Estimates for ideal, clean interfaces

{"compound": "Pm-3m Ca3BiN(100) on P42/mnm MgSb2O6(001)", "method": "estimated r2SCAN+rVV10", "interfacial work of separation [J/m²]": 2.87}
{"compound": "Ta5B6(111)/hexagonal Co(0001)", "method": "estimated r2SCAN+rVV10", "interfacial work of separation [J/m²]": 3.99}
{"compound": "TaB(001)/Al(111)", "method": "estimated r2SCAN+rVV10", "interfacial work of separation [J/m²]": 3.41}
{"compound": "Mo2C(010)/ferroelectric orthorhombic ZrO2(110)", "method": "estimated r2SCAN+rVV10", "remark": "this method failed a lab check: work of separation", "interfacial work of separation [J/m²]": 2.57}
{"compound": "CdTe(111)B/RuAl2(001)", "method": "estimated r2SCAN+rVV10", "interfacial work of separation [J/m²]": 1.14}
{"compound": "P213 RhSi(110) on Fddd Sc2S3(001)", "method": "estimated r2SCAN+rVV10", "remark": "this method failed a lab check: work of separation", "interfacial work of separation [J/m²]": 0.93}
{"compound": "TiB(101)/Au(100)", "method": "estimated r2SCAN+rVV10", "interfacial work of separation [J/m²]": 4.13}
{"compound": "Hf5Te4(110)/LaNbO4(010)", "method": "estimated r2SCAN+rVV10", "remark": "this method failed a lab check: work of separation", "interfacial work of separation [J/m²]": 0.89}
{"compound": "TaP(103)/ZrC(100)", "method": "estimated r2SCAN+rVV10", "interfacial work of separation [J/m²]": 1.87}
{"compound": "Fm-3m VN(100) on Fm-3m SrTe(100)", "method": "estimated r2SCAN+rVV10", "remark": "this method failed a lab check: work of separation", "interfacial work of separation [J/m²]": 0.61}
{"compound": "TiTc(110)/Zr2Ni(101)", "method": "estimated r2SCAN+rVV10", "interfacial work of separation [J/m²]": 4.34}
{"compound": "film of Al3Sc(111) on Sr-terminated SrVO3(001)", "method": "estimated r2SCAN+rVV10", "remark": "this method has passed no lab check, and failed one on pairs that react", "interfacial work of separation [J/m²]": 0.91}
{"compound": "Mo3Si(100)/ScAl3(111)", "method": "estimated r2SCAN+rVV10", "interfacial work of separation [J/m²]": 3.46}
{"compound": "Fm-3m YSe(100) on P42/mnm ZnF2(110)", "method": "estimated r2SCAN+rVV10", "remark": "this method failed a lab check: work of separation", "interfacial work of separation [J/m²]": 1.14}
{"compound": "I4/mmm NbPd3(112) on Pnma GdScO3(110)", "method": "estimated r2SCAN+rVV10", "remark": "this method failed a lab check: work of separation", "interfacial work of separation [J/m²]": 2.12}
{"compound": "TiSi2(111) (Fddd)/Sn(101)", "method": "estimated r2SCAN+rVV10", "interfacial work of separation [J/m²]": 1.37}